# Values estimated by a neural network for real and hypothetical materials (not calculations)

Within ML-DFT-r2SCAN, the (101) surface of FeCu2GeS4 (space group I-42m) (from the bulk band edges) is found to have a valence band maximum below the vacuum level of 5.53 eV.
Within ML-r2SCAN+rVV10, the (010) surface of PbS (space group Cmcm) (from the bulk band edges) is found to have a valence band maximum below the vacuum level of 4.54 eV.
Within ML-DFT-r2SCAN, the (110) surface of WGd2O6 (space group P42/mnm) (from the bulk band edges) is found to have a valence band maximum below the vacuum level of 6.97 eV.
Within ML-r2SCAN+rVV10, the (31-2) surface of PbN2Br2 (space group C2/m) (from the bulk band edges) is found to have a valence band maximum below the vacuum level of 6.59 eV.